Surrogate-model predictions

P63/mmc PdTe(10-10) on Pnnm PtGe2(010) by ML-estimated r2SCAN+rVV10 -> W_sep 1.54 J m-2
TiAl3-type NbGa3(001)/cubic GaSb(100) by ML-estimated r2SCAN+rVV10 (remark: this method failed a lab check: work of separation) -> W_sep 1.74 J m-2
α-GaGeTe(0001)/rhombohedral RbNdO2(0001) by ML-estimated r2SCAN+rVV10 -> W_sep 0.26 J m-2
tetragonal NbPd3(001)/hexagonal WS2(0001) by ML-estimated r2SCAN+rVV10 (remark: this method failed a lab check: work of separation) -> W_sep 1.21 J m-2
hexagonal Sr(10-11)/rhombohedral KErS2(10-14) by ML-estimated r2SCAN+rVV10 (remark: this method failed a lab check: work of separation) -> W_sep 0.94 J m-2
WSi2(001) covered by Ta(110) by ML-estimated r2SCAN+rVV10 (remark: this method has passed no lab check, and failed one on pairs that react) -> W_sep 4.6 J m-2
tetragonal Ti3Ge(110)/post-perovskite CaPtO3(110) by ML-estimated r2SCAN+rVV10 (remark: this method failed a lab check: work of separation) -> W_sep 5.22 J m-2
orthorhombic Ni2Si(100)/cubic Ar(110) by ML-estimated r2SCAN+rVV10 (remark: this method failed a lab check: work of separation) -> W_sep 0.22 J m-2
C49 HfGe2(010)/CsCl-type TbMg(100) by ML-estimated r2SCAN+rVV10 -> W_sep 3.24 J m-2
face-centered cubic Pd(100)/cubic ScPdSb(100) by ML-estimated r2SCAN+rVV10 (remark: this method failed a lab check: work of separation) -> W_sep 3.01 J m-2
antifluorite Na2O(110)/monoclinic La2Si2O7(011) by ML-estimated r2SCAN+rVV10 -> W_sep 1.45 J m-2
Pd(111) on B-ended AlB2(0001) (aluminium diboride structure) by ML-estimated r2SCAN+rVV10 (remark: this method has passed no lab check, and failed one on pairs that react) -> W_sep 3.45 J m-2
CoSi2(110) covered by Au(111) by ML-estimated r2SCAN+rVV10 (remark: this method has passed no lab check, and failed one on pairs that react) -> W_sep 2.52 J m-2
hexagonal TlInS2(10-12)/cubic BaO(100) by ML-estimated r2SCAN+rVV10 -> W_sep 0.51 J m-2
rhombohedral Ti5Al2C3(0001)/cubic LuMg(111) by ML-estimated r2SCAN+rVV10 -> W_sep 2.85 J m-2
cubic LuS(100)/tetragonal ZnGa2S4(100) by ML-estimated r2SCAN+rVV10 (remark: this method failed a lab check: work of separation) -> W_sep 1.15 J m-2